Estimates, from a fitted model

ML-estimated band gap [eV]:
GdK$_{3}$B$_{2}$O$_{6}$ 5.13
hexagonal SmZnO$_{3}$ (P6$_{3}$cm, hexagonal) 3.75
Mg$_{0.94}$Be$_{0.06}$Sc$_{2}$S$_{4}$ 2.99
Ag$_{3}$Se$_{11}$Ta$_{2}$Tl 1.19
Na$_{3}$ZnDy$_{5}$O$_{10}$ 4.82
BaSi2S5 4.23
PbS0.8As0.2 0.27
Ta0.98Sn0.02Cu3Te4 1.57
LiLaSiSe4 2.77
orthorhombic Li$_{0.99}$K$_{0.01}$Si$_{2}$N$_{3}$ (Cmc2$_{1}$, orthorhombic) 6.35
Br2Mg5O12Se4 5.09
CaBaSbF 1.44
Ba$_{2}$Zn$_{0.8}$Cu$_{0.2}$Ge$_{2}$O$_{7}$ 3.40
Na$_{0.85}$Cs$_{0.15}$GeP 1.35
Pb0.96Sn0.04Se (Fm-3m) 0.17
K$_{3}$Ta$_{2}$Ag$_{3}$S$_{7.98}$O$_{0.02}$ 2.58
AgCdPS$_{3}$ 2.58
CuS$_{3}$Br$_{2.82}$Cl$_{0.18}$O$_{2}$ 2.06
AgAlSr$_{2}$S$_{4}$ 2.85
HfS$_{0.68}$Se$_{1.32}$ 1.38
Mo$_{2}$EuO$_{6}$ 1.13
Ag$_{5}$SbSe$_{4}$ 0.97
AgCoSe$_{2}$O$_{6}$ 3.16
Bi(InS2)3 1.57